Formula  Symmetry  System  Theory  Remark  Result
CdSe/AlAs0.3125Sb0.6875 on CdSe0.6875Te0.3125(001)  -  -  ML-HSE06+SOC  this method failed a lab check  hole barrier from the first layer into the second -1.02 eV
hexagonal Sr₈Mg₈Sb₈Se₃O  P6₃/mmc, hexagonal  -  ML-r2SCAN  -  mean electron effective mass 0.42 m_e
In0.875Ga0.125As/In0.25Al0.25Ga0.5As on InP(001)  -  -  ML-HSE06+SOC  this method failed a lab check  electron barrier from the first layer into the second 0.51 eV
Li6NiF8  Fm-3m  (110) surface  ML-r²SCAN+U  -  surface energy 0.63 J/m2
tetragonal Y₂Fe₄Se₆S₃  P4/m, tetragonal  -  ML-r2SCAN  -  electronic permittivity 10.1
LaScO₃/AgTaₓSb₁₋ₓO₃ (x = 0.75) heterojunction on KNbO₃(001)  -  -  an ML model of a dielectric-dependent hybrid+SOC  this method failed a lab check  hole barrier from the first layer into the second -0.42 eV
amorphous Al65Ti35 oxide  -  -  ML-HSE06  a learned potential made the glass  predicted gap with tail states 4.32 eV
monoclinic YTaO₄  C2/c, monoclinic  interstitial Ta  ML-r²SCAN with HSE06 band edges  further charges may be stable  transition level above valence band (0/-1) 4.69 eV
MgVBSe4  Cmcm  -  ML-r²SCAN+U  -  mean electron effective mass 1.90 m_e
YNi contact to Ge(110)  -  -  ML-r²SCAN with HSE06 band edges  this method failed a lab check  electron barrier 0.55 eV
tetragonal Sn  I4₁/amd, tetragonal  dilute Co dopant  ML-r2SCAN  -  heat of solution from its element 1.30 eV
tetragonal RbMo₂OGe₂(112) slab  I4/m, tetragonal  -  ML-r²SCAN+rVV10  -  work function 3.33 eV